Machine-learning estimates, not calculations

At the ML-predicted r²SCAN+rVV10 level, R-3m SrCeN2(10-14) on top of I-42m Cu2ZnGeS4(001) shows a work of separation (WoS) of 1.4 J/m2.

According to ML-predicted r²SCAN+rVV10, Im-3m Cs(111) on top of F-43m CdSe(111)A (remark: this method failed a lab check: work of separation) has a work of separation (WoS) of 1.4 J/m2.

According to ML-predicted r²SCAN+rVV10, I4/mcm W5Si3(110) on top of Pmc2_1 ScAlN2(110) [wurtzite (10-10)] (remark: this method failed a lab check: work of separation) has a work of separation (WoS) of 2.5 J/m2.

At the ML-predicted r²SCAN+rVV10 level, C2/m Nb6C5(11-1) on top of P6_3/mmc Ti(0001) shows a work of separation (WoS) of 5.1 J/m2.

According to ML-predicted r²SCAN+rVV10, Ni(001) on ZnGa2O4(001) (spinel structure) (remark: this method failed a lab check: a work of adhesion's change between two substrates) has an interfacial cleavage energy of 1.7 J/m2.

According to ML-predicted r²SCAN+rVV10, R-3c LaAlO3(11-20) on top of F-43m TaRuSb(110) has a work of separation (WoS) of 1.5 J/m2.

According to ML-predicted r²SCAN+rVV10, Cmce CoGe2(201) on top of Pnma CaSnO3(100) (remark: this method failed a lab check: work of separation) has a work of separation (WoS) of 1.3 J/m2.

At the ML-predicted r²SCAN+rVV10 level, Pm-3m NiAl(111) on top of P-3m1 HfTe2(0001) shows a work of separation (WoS) of 1.5 J/m2.

According to ML-predicted r²SCAN+rVV10, P-3m1 PtSe2(0001) on top of P6/mmm NbB2(11-20) has a work of separation (WoS) of 1.1 J/m2.

At the ML-predicted r²SCAN+rVV10 level, Pm-3m LuMg(100) on top of I4/mmm WSi2(001) shows a work of separation (WoS) of 3.7 J/m2.

At the ML-predicted r²SCAN+rVV10 level, Pm-3m VIr3(100) on top of C2/c Y2MoO6(100) (remark: this method failed a lab check: work of separation) shows a work of separation (WoS) of 2.8 J/m2.

At the ML-predicted r²SCAN+rVV10 level, Cmcm NiB(010) on top of R-3m PtTe(0001) shows a work of separation (WoS) of 1.1 J/m2.